# A fitted model's guesses for real and hypothetical materials (not simulated directly)

According to ML-r²SCAN, Y9Zn2PRu2C5 (P1) has an intrinsic resistivity at 300 K of 150 μΩ·cm.